Estimates, from a fitted model

ML-estimated C11 [GPa]:
OTm, 328
cubic Zn₀.₆₆₆Mn₀.₀₇₄Fe₀.₁₈Mg₀.₀₈Al₂O₄ (space group Fd-3m, No. 227), 291
AlNdNaCsH₈, 49.8
As3S5BrO12, 46.8
cubic SnCu₂ (space group Fm-3m, No. 225), 144
CaRbCl₃, 52
ZrAlB2, 391
Ti2.7Sn0.3Be, 205
MoC, 618
Rb2SeBr6 (space group Fm-3m), 22.1
Fe2Co, 236
ZrRu2Sn2, 241
La₀.₄₆Sr₀.₅₄MnO₃, 267
InNi₃Mn, 181
Sb₃Ir₀.₉₄Rh₀.₀₆, 203
TaB12 (space group Fm-3m), 464
Mg₃K₈Ge₂O₁₁, 82
Rb₀.₅Cs₀.₅NiBr₃, 31.7
Rb2AgBiCl6, 43.1
Sn₀.₇₅Ge₀.₂₅, 75
NiKBr₃, 35.3
VCl, 63
Ti0.9Mn2.1, 213
Ce₀.₈₅Eu₀.₁₅O₁.₈₅, 334
Ta₀.₅Be₀.₅, 307
Ta0.15Nb2.85Sn (space group Pm-3n), 244
Al₀.₈Co₆.₃₂Ge₀.₄₄W₀.₄₄, 250
cubic PbMg₀.₉Nb₀.₁O₃ (space group Pm-3m, No. 221), 224
hexagonal GaBaTe (space group P6₃/mmc, No. 194), 58
Sc0.57Ti0.43Al3, 193
GaTmN₂, 255
PbMg₀.₃₅Nb₀.₆₅O₃, 154